These calculated values have been blurred a little, so none is exact.

Method: approximate r²SCAN+rVV10; property: work of separation; structure: a Ta(110)/CdTe(110) stack (remark: this method failed a lab check: work of separation); value: 2.31 J/m2.
For reference, the approximate r²SCAN+rVV10 work of separation for the BiOBr bilayer is about 0.11 J/m2.
The approximate r²SCAN+rVV10 result for the work of separation of a SnSb2Te4(0001)/K2O(111) stack is about 0.38 J/m2.
Evaluating the work of separation for MoSi2(110) covered by Al(111) with approximate r²SCAN+rVV10 gives 3.2 J/m2.
[approximate r²SCAN+rVV10] The work of separation for Cmm2 V2MoO8(010) on Imma Zn2SnO4(001) [spinel (100)] is about 0.83 J/m2.
For a system consisting of a HoTl(110)/Ag2F(01-11) stack, the approximate r²SCAN+rVV10 work of separation is about 2.8 J/m2.
Entry for a ZnGeN2(010)/cubic ZnS(100) stack: approximate r²SCAN+rVV10 work of separation = 1.1 J/m2.
If approximate r²SCAN+rVV10 is used for a SiO2(110) (I-42d)/CdF2(111) stack, the resulting work of separation is 1.40 J/m2.
The approximate r²SCAN+rVV10 prediction for the work of separation of a CsPbF3(100)/CaHBr(001) stack is 0.1 J/m2.
